Surrogate-model predictions

1. hexagonal BN, nearest-neighbor Mg_B–Co_i pair: ML-HSE06 binding energy (positive if they attract) (Mg_B(0) + Co_i(+2) → Mg_B–Co_i(+2)) 1.84 eV
2. beta-Si3N4 (P63/m, No. 176), nearest-neighbor Hf_Si–La_Si pair: ML-HSE06 binding energy (positive if they attract) (Hf_Si(-1) + La_Si(-1) → Hf_Si–La_Si(-2)) -0.09 eV
3. diamond-cubic Ge (Fd-3m), Bi on Ge's site next to Cu on Ge's site: ML-HSE06 binding energy (positive if they attract) (Fermi level at the valence band's top) 0.64 eV
4. ordered Hf0.5Zr0.5O2 (Pc, No. 7), nearest-neighbor Ge_Zr–W_Hf pair, alloy with ordered site occupancy: ML-estimated HSE06 binding energy (positive if they attract) (Fermi level at the host's own trapped hole's level) 0.1 eV
5. low quartz (SiO2), nearest-neighbor Hf_Si–Sr_Si pair: ML-predicted HSE06 binding energy (positive if they attract) (Hf_Si(0) + Sr_Si(+1) → Hf_Si–Sr_Si(+1)) 0.82 eV
6. GaN, nearest-neighbor Si_Ga–Co_i pair: estimated HSE06 binding energy (positive if they attract) (Si_Ga(+1) + Co_i(+1) + 2 e⁻ → Si_Ga–Co_i(0)) -0.5 eV
7. MgO, nearest-neighbor C_O–v_O pair: surrogate HSE06 binding energy (positive if they attract) (between neutral defects) 1.41 eV
8. bixbyite In2O3, nearest-neighbor v_In–C_i pair: ML-predicted HSE06 binding energy (positive if they attract) (v_In(-3) + C_i(+2) → v_In–C_i(-1)) 5.12 eV
9. InGaZnO4 (P2/m), Ga on O's site next to Hf on In's site, an ordered alloy: ML-HSE06 binding energy (positive if they attract) (Ga_O(+1) + Hf_In(+1) → Ga_O–Hf_In(+2)) -0.1 eV
10. o-HfO2 (Pca21, No. 29), nearest-neighbor Cr_i–K_i pair: ML-estimated HSE06 binding energy (positive if they attract) (Cr_i(0) + K_i(+1) → Cr_i–K_i(+1)) 0.25 eV
11. Si, nearest-neighbor Cl_i–H_i pair: ML-HSE06 binding energy (positive if they attract) (Cl_i(+1) + H_i(-1) → Cl_i–H_i(0)) 1.72 eV
12. zircon-type ZrSiO4, nearest-neighbor As_Zr–Nb_Zr pair: estimated HSE06 binding energy (positive if they attract) (As_Zr(-3) + Nb_Zr(-1) → As_Zr–Nb_Zr(-4)) -0.35 eV
13. 2H-MoS2, nearest-neighbor Mg_Mo–Fe_i pair: ML-estimated HSE06 binding energy (positive if they attract) (Mg_Mo(-1) + Fe_i(+1) → Mg_Mo–Fe_i(0)) 2.02 eV
14. m-ZrO2, nearest-neighbor Y_Zr–K_i pair: estimated HSE06 binding energy (positive if they attract) (Fermi level at the conduction band's bottom) 0.16 eV
15. ZnO, nearest-neighbor In_Zn–C_i pair: ML-HSE06 binding energy (positive if they attract) (In_Zn(+1) + C_i(+2) → In_Zn–C_i(+3)) -1.21 eV
16. ZnSe, nearest-neighbor F_Se–Hf_Zn pair: ML-HSE06 binding energy (positive if they attract) (Fermi level at the valence band's top) -0.49 eV